This document contains no calculations or measurements, only machine-learned estimates of what each named method would give. Some random noise has been added.

Going by ML-predicted HSE06, the defect-pair binding energy (all species neutral, positive for attraction) for the 1NN complex of a single vanadium atom replacing Zn with Co at an interstitial site in zinc-blende ZnTe should be 2.2 eV.
For the pair binding energy (neutral charge states, negative if unbound) for the W vacancy adjacent to Hf on the W sublattice in monolayer WSe2, the ML-predicted HSE06 value is 0.60 eV.
Within the ML-predicted r2SCAN approximation, the segregation energy per atom (most stable interface position minus a position inside the semiconductor) for the Sb_Ge substitutional defect at the Mo2N (relaxed from COD 1541975)/Ge(001) interface (remark: an idealized interface) takes the value -0.69 eV.
What does ML-predicted r2SCAN give for the segregation energy (negative when the best interface site is more stable than a site inside the semiconductor) of an interface between amorphous Ta0.7La0.3O2.2 and Si(001) containing one Fe atom in an interstitial position (remark: an idealized interface; a learned potential made the glass)? about 0.1 eV.
Question: For an interface holding Cr impurities at 3.7e14 cm⁻² between TiN(001) and M′-fergusonite-type YTaO4(010) (remark: this method failed a lab check: a work of adhesion's change between two substrates), what is the relaxed separation work (lower of the values for leaving the impurity on the film or on the substrate) in ML-predicted r2SCAN+rVV10? Answer: about 1.33 J/m².
Our ML-predicted r2SCAN estimate of the bulk-to-interface segregation energy for the Hf3Ge2 (U3Si2 type)/Ge(110) heterointerface hosting the Sn-on-Ge substitution (remark: an idealized interface) is -0.2 eV.
The ML-predicted r2SCAN separation energy per unit area (after relaxation, impurity kept on the side that minimizes the energy) for NiAl(110) deposited over 13.2 atoms/nm² of S on Mn5Si3-type Ti5Si3(10-10) (remark: not checked against measurements) is 1.9 J/m2.
In the ML-predicted HSE06 description of BAs with an interstitial B atom sitting right next to an interstitial Ag atom (remark: all defects neutral), the defect-pair binding energy is 1.8 eV.
The ML-predicted HSE06 prediction for the binding energy (energy released when two neutral defects form a neutral pair) of the 1NN complex of interstitial O with Na occupying one Si site in SiGe (F-43m) is 1.3 eV.
Based on ML-predicted r2SCAN+rVV10, the separation energy per unit area (after relaxation, impurity kept on the side that minimizes the energy) for the Mo(110)-on-quartz-type SiO2(0001) interface carrying 0.36 ML of N (remark: this method failed a lab check: a work of adhesion's change between two substrates) is estimated at 0.5 J/m².
For the binding energy (neutral pair relative to its separate neutral parts, positive if bound) of the 1NN complex of the Cu_i defect with the C-on-P substitution in InP, ML-predicted HSE06 yields 1.34 eV.
As for S at an interstitial site directly beside an interstitial F atom in HfO2 (Pca21) (remark: all defects neutral), the defect-pair binding energy with ML-predicted HSE06 comes out at about 1.01 eV.
With ML-predicted HSE06, the association energy (energy released on pairing, with all species neutral) for P at a site normally held by O and Sb at a site normally held by O side by side in Y2O3 is 1.4 eV.
The ML-predicted HSE06 prediction for the neutral binding energy (referenced to the two isolated neutral defects, positive if pairing is favoured) of the nearest-neighbour pair of Pt occupying one Ge site and interstitial O in germanium is 0.2 eV.
When Cl on the Te sublattice directly beside one Mo atom in an interstitial position in CdTe is treated with ML-predicted HSE06, the neutral binding energy (referenced to the two isolated neutral defects, positive if pairing is favoured) is 0.45 eV.
According to ML-predicted HSE06, the association energy (energy released on pairing, with all species neutral) for a single Mn atom replacing Ge paired with the Co_i defect at nearest-neighbour distance in SiGe, ordered as zinc blende (the real alloy is random) equals 2.1 eV.
